To the reader: each result here is what a machine-learned model estimates the named functional would give, not a calculation or measurement. Some random noise has been added.

With ML-HSE06, the sequential binding energy (energy with which the preformed neutral cluster holds one further neutral interstitial) for an extra Co atom between lattice sites bound to the Sb3V complex in Ge (Fd-3m) is 2.25 eV.
With the ML-HSE06 functional, the pairwise binding energy for Cr occupying one Si site and one Y atom in place of a host Ge atom on neighbouring sites in SiGe, ordered as zinc blende (the real alloy is random) (remark: all defects neutral) works out to 2.5 eV.
ML-HSE06 | the Zn_i defect as a nearest neighbour of C at an interstitial site in SiGe (F-43m) | pair binding energy (neutral charge states, negative if unbound) | 1.6 eV
ML-HSE06 | the complex formed when one vanadium atom in an interstitial position joins a vacant site bordered by two As in substitutional positions in germanium | interstitial binding energy (relative to the existing neutral cluster and a distant neutral interstitial, positive if bound) | 3.2 eV
With exchange and correlation described by ML-HSE06, the attachment energy (one extra neutral interstitial joining a neutral cluster, positive if bound) for the S interstitial bound to the N2V complex in Ge is 4.2 eV.
Going by ML-HSE06, the neutral binding energy (referenced to the two isolated neutral defects, positive if pairing is favoured) for SiGe, ordered as zinc blende (the real alloy is random) with an extra Ru atom between lattice sites sitting right next to substitutional C on the Si site should be -0.02 eV.
Turning to germanium containing one Zn atom in an interstitial position attached to the N4V complex, the ML-HSE06 sequential binding energy (energy with which the preformed neutral cluster holds one further neutral interstitial) amounts to 2.1 eV.
The table lists the ML-HSE06 binding energy (neutral pair relative to its separate neutral parts, positive if bound) for the H_i defect and the N-on-Si substitution side by side in SiGe (F-43m) as 2.2 eV.
For the first-neighbour pair formed by substitutional F on the Si site and Y on the Si sublattice in SiGe, ordered as zinc blende (the real alloy is random), we find the ML-HSE06 binding energy (drop in energy from two distant neutral defects to one neutral pair) to be 2.7 eV.
In the case of Si (Fd-3m) containing an interstitial H atom attached to a cluster of two Al substituted next to a vacancy, the neutral-interstitial binding energy from ML-HSE06 is 2.1 eV.
